# Predictions of a model fitted to DFT for possibly hypothetical materials

Calculations on Zr2Si on ZnSe(001) with ML-r2SCAN with HSE06 band edges (remark: this method failed a lab check) yield an electron barrier height of 0.89 eV.